Machine-learning estimates, not calculations

Im-3m Fe(110) on P-3m1 CaZn2P2(10-11) | ML-estimated r2SCAN+rVV10 (remark: this method failed a lab check: work of separation) | work of separation 2.24 J/m²
P63/mmc Ti2AlC(0001) on P213 CoSi(111) | ML-estimated r2SCAN+rVV10 | work of separation 5.01 J/m²
Pm-3m MgAg(100) on Immm RbO(011) | ML-estimated r2SCAN+rVV10 (remark: this method failed a lab check: work of separation) | work of separation 0.41 J/m²
ZrCoBi(100) on top of InP(110) | ML-estimated r2SCAN+rVV10 | work of separation 1.53 J/m²
TiTc(110) on top of Os(10-11) | ML-estimated r2SCAN+rVV10 | work of separation 6.13 J/m²
Ti3Al(0001) on top of YZn(111) | ML-estimated r2SCAN+rVV10 | work of separation 2.94 J/m²
P-3m1 Ni2In3(10-10) on P42/nmc ZrO2(100) | ML-estimated r2SCAN+rVV10 (remark: this method failed a lab check: work of separation) | work of separation 1.17 J/m²
P63/mmc Ti3AlC2(0001) on Pmc21 AlGaN2(110) [wurtzite (10-10)] | ML-estimated r2SCAN+rVV10 (remark: this method failed a lab check: work of separation) | work of separation 3.85 J/m²
IrGe4(0001) on top of CuAlTe2(103) | ML-estimated r2SCAN+rVV10 (remark: this method failed a lab check: work of separation) | work of separation 1.3 J/m²
LaCuO3(01-12) on top of CaSe(100) | ML-estimated r2SCAN+rVV10 (remark: this method failed a lab check: work of separation) | work of separation 1 J/m²
I4/m Ti4O5(100) on Fm-3m Xe(100) | ML-estimated r2SCAN+rVV10 (remark: this method failed a lab check: work of separation) | work of separation 0.29 J/m²
CaHBr(001) on top of Bi2GeO5(110) | ML-estimated r2SCAN+rVV10 | work of separation 0.16 J/m²
AuZn(111) on top of Ca(100) | ML-estimated r2SCAN+rVV10 | work of separation 2.57 J/m²
rhombohedral InSe(0001) on top of SrMoO4(101) | ML-estimated r2SCAN+rVV10 | work of separation 0.28 J/m²
Ir3Si(101) on top of rhombohedral Al2O3(01-12) | ML-estimated r2SCAN+rVV10 (remark: this method failed a lab check: work of separation) | work of separation 1.72 J/m²
NdZn(100) on top of TiGe2(010) | ML-estimated r2SCAN+rVV10 | work of separation 2.56 J/m²